Predictions of a model fitted to DFT (not first-principles results):

ML-DFT-r2SCAN predicts that cubic PdPtCuZn [F-43m] has a lowest plasmon of 16.4 eV. ML-DFT-r2SCAN gives orthorhombic NbNiN2 [Amm2] a lowest plasmon of 14.7 eV. ML-DFT-r2SCAN predicts that monoclinic PtRhZn4 [C2/m] has a lowest plasmon of 14.5 eV. ML-DFT-r2SCAN gives tetragonal Sc4Fe3Al [P4/mmm] a lowest plasmon of 13.9 eV.